# Neural-network predictions for possibly hypothetical materials

Ti<sub>2</sub>SrF<sub>11</sub> in P-1 by ML-DFT-r2SCAN -> static dielectric constant 11
Ca<sub>8</sub>Rb<sub>3</sub>Te<sub>6</sub>HS<sub>4</sub> in P2<sub>1</sub>/c by ML-DFT-HSE06 -> optical permittivity ε<sub>opt</sub> 4.7
ScAuGeS<sub>3</sub> in Cmcm by ML-r2SCANh (remark: without LO-TO splitting) -> top zone-centre optical mode 373 cm⁻¹
NaCaPO<sub>4</sub> (sodium calcium orthophosphate) in I-4, (121) facet by ML-DFT-r2SCAN -> γ<sub>surf</sub> 0.7 J/m²
orthorhombic V<sub>3</sub>B<sub>4</sub>(110) contact on cubic SrTe(100) by ML-r2SCAN+rVV10 with HSE06 band edges (remark: this method failed a lab check) -> barrier height Φ<sub>Bn</sub> 0.7 eV
Hg<sub>2</sub>Sr(10-12) surface in P6/mmm by ML-DFT-r2SCAN -> γ<sub>surf</sub> 0.6 J/m²
MnPb<sub>2</sub>TeO<sub>6</sub>(100) surface in C2/m by ML-DFT-r2SCAN -> γ<sub>surf</sub> 0.6 J/m²
SrLa5BiS7 in P1 by ML-DFT-r2SCAN -> ε<sub>∞</sub> (r2SCAN) 7.4
CaPa2ZnB4Pd4Pt12 in P6/mmm by ML-DFT-r2SCAN -> Drude plasma energy ħΩ_p 3.0 eV
Ti<sub>3</sub>NiBi<sub>2</sub>Ra<sub>2</sub>O<sub>12</sub>(101) surface in C2 by ML-DFT-r2SCAN -> VBM depth below vacuum 5.0 eV
P4/nmm SrHCl(001) on P42/mbc SeO2(100) by ML-r2SCAN+rVV10 with HSE06 band edges -> VBO (SrHCl − SeO<sub>2</sub>) 2.8 eV
Hf3Ti3Mn4Al2Fe4 in C2/m by ML-DFT-r2SCAN -> Drude plasma energy ħΩ_p 2.0 eV
MgTi3MoN2O7 in Fmm2 by ML-DFT-HSE06 -> predicted electronic band gap 2.3 eV
Ga<sub>2</sub>S<sub>3</sub> (digallium trisulfide) in C222 by ML-r2SCAN+D4 -> predicted electronic band gap 2.2 eV
amorphous Zr36Ta33Hf31 oxide by ML-r2SCAN with HSE06's shift (remark: a learned potential made the glass; this method failed a lab check) -> predicted Tauc band gap 4.9 eV
HoLiGeO<sub>4</sub> in Pbcn by ML-DFT-r2SCAN -> CBM effective mass 0.5 mₑ